Task: estimate the ML-r²SCAN+rVV10 with HSE06 band edges result for $\mathrm{Gd_{Cd}}$ in CdCu$_{2}$GeTe$_{2}$Se$_{2}$ (C2) (remark: further charges may be stable; 4f levels left out).
Answer: trap level E$_{t}$ − E$_{v}$ (0/+) 0.8 eV

Task: estimate the ML-DD-RSH-CAM result for a niobium atom occupying a zirconium lattice site (NbZr) in ordered CdZr0.5Ti0.5GeO5 (P-1) (remark: further charges may be stable).
Answer: trap level E$_{t}$ − E$_{v}$ (0/+) 4.4 eV

Q: What does ML-DD-RSH-CAM give for $\mathrm{Li_{Mg}}$ in Al$_{2}$MgSe$_{4}$ (R-3m) (remark: further charges may be stable)?
A: The trap level E$_{t}$ − E$_{v}$ (0/+) is 0.2 eV.

Task: estimate the ML-HSE06 hybrid DFT result for O on P's site in AlGeP (P3m1) (remark: further charges may be stable).
Answer: trap level E$_{t}$ − E$_{v}$ (0/+) 0.4 eV

Task: estimate the ML-r²SCAN with HSE06 band edges result for Y on Cu's site in YCuSe2 (C2/m) (remark: further charges may be stable).
Answer: trap level E$_{t}$ − E$_{v}$ (0/+) 1.7 eV

Task: estimate the ML-r²SCAN with HSE06 band edges result for Co on Li's site in Li5TaO5 (C2/m) (remark: further charges may be stable).
Answer: trap level E$_{t}$ − E$_{v}$ (0/+) 3.9 eV

Q: What does ML-HSE06 hybrid DFT give for Cl vacancy in Cr3MoCl8O8 (P21/m) (remark: further charges may be stable)?
A: The trap level E$_{t}$ − E$_{v}$ (0/+) is 1.1 eV.

Q: What does ML-HSE06 hybrid DFT give for $\mathrm{N_{H}}$ in C$_{12}$H$_{30}$I$_{4}$N$_{2}$ (C2/m) (remark: further charges may be stable)?
A: The trap level E$_{t}$ − E$_{v}$ (0/+) is 0.4 eV.